Estimates from a network trained on simulations for materials that may not exist (not first-principles results):

Calculations on KSc4Te8 in No. 12 with ML-DFT (r2SCAN) yield a plasma frequency of 2.0 eV. Calculations on Sr2AlSbO6 in No. 14 (evaluated at temperature T = 300 K) with ML-DFT (r2SCAN) yield an isotopically pure lattice thermal conductivity of 4 W/(m K). Calculations on the Cd0.375Zn0.625Te/Cd0.5625Zn0.4375Se heterojunction (substrate: GaAs(001)) with ML-HSE06 with spin–orbit coupling (remark: this method failed a lab check) yield an electron barrier from the first layer into the second of -0.7 eV. With ML-DFT (r2SCAN), we obtain for Ca3Pd4Al7 (001) in No. 12 a work function of 3.8 eV. With ML-DFT (r2SCAN), we obtain for LiMn3Ge2Te6 (13-2) in No. 12 a surface energy of 0.3 J/m2. With ML-r2SCAN+rVV10, we obtain for As2XeCl12 in P21 a mean electron effective mass of 4 m_e. Calculations on MgSc3C in No. 221 with ML-DFT (r2SCAN) yield a predicted band gap of 0.0 eV. With ML-r2SCAN+rVV10, we obtain for CsNaY2Cl8 in Cmmm a hole mass of 3 m_e. With ML-DFT (r2SCAN), we obtain for Sc3Ni2N4 in No. 166 a formation energy of -1.3 eV/atom. With ML-hybrid DFT (HSE06), we obtain for Na3SbP11 in No. 157 an electronic permittivity of 7.3. With ML-r2SCAN+rVV10, we obtain for CsBiGeTe3 in No. 129 a shear modulus of 15 GPa. With ML-DFT (r2SCAN), we obtain for amorphous Si54Mg46 oxynitride with 30% N (remark: a learned potential made the glass) a formation energy of -2.3 eV/atom. Calculations on the dilute limit of Al doping in face-centered cubic Pd with ML-DFT (r2SCAN) yield a heat of solution from its element of -2.7 eV. Calculations on Mn substituting for Al in AgAlSe2 in No. 122 with ML-hybrid DFT (HSE06) (remark: further charges may be stable) yield a transition level above valence band (0/-1) of 0.5 eV. Calculations on amorphous 75.4Al2O3-24.6ZrO2 (mol%) with ML-r2SCAN+rVV10 (remark: a learned potential made the glass) yield a density of 3.6 g/cm³. With ML-r2SCAN+rVV10, we obtain for rhombohedral GeTe(11-20) with a tetragonal Sn(100) overlayer (remark: this method failed a lab check) a work of separation of 0.6 J/m².